## tetragonal Ti4Tb3SiGe4 [P4/nmm]
ML-r2SCAN meta-GGA results
E: 167 GPa

## triclinic Ga2Pd8P [P-1]
ML-r2SCAN meta-GGA results
E: 101 GPa